Machine-learning estimates, not calculations

Within ML-predicted r2SCAN+rVV10, trigonal CaZn2P2(0001)/rhombohedral LaAlO3(10-11) is found to have a work of separation of 0.85 J/m². Within ML-predicted r2SCAN+rVV10, L12 ThRh3(100)/Mn5Si3-type Y5Si3(10-10) is found to have a work of separation of 4.88 J/m². Fm-3m La(100) on R-3m RbYS2(10-14) was studied in ML-predicted r2SCAN+rVV10 (remark: this method failed a lab check: work of separation), where its work of separation equals 0.85 J/m². cubic Ir(111)/SiO2(001) [I-42d] was studied in ML-predicted r2SCAN+rVV10 (remark: this method failed a lab check: work of separation), where its work of separation equals 1.81 J/m². Within ML-predicted r2SCAN+rVV10, P-6m2 NbN(10-12) on Fm-3m Au(111) is found to have a work of separation of 3.5 J/m². tetragonal MoSi2(001)/cubic MgSe2(100) was studied in ML-predicted r2SCAN+rVV10 (remark: this method failed a lab check: work of separation), where its work of separation equals 1.12 J/m². I4/mmm NbGa3(112) on I4/mcm Ba3SiO5(001) was studied in ML-predicted r2SCAN+rVV10 (remark: this method failed a lab check: work of separation), where its work of separation equals 1.42 J/m². Within ML-predicted r2SCAN+rVV10, body-centered cubic W(110)/rhombohedral Sr3P2O8(0001) (remark: this method failed a lab check: work of separation) is found to have a work of separation of 0.55 J/m².